Surrogate-model predictions for possibly hypothetical materials (not calculations)

ML-r2SCAN with HSE06's shift run on a-NbZrTaOx (Nb:Zr:Ta = 77:16:7) (remark: a learned potential made the glass; this method failed a lab check) finished: estimated Tauc gap = 4.20 eV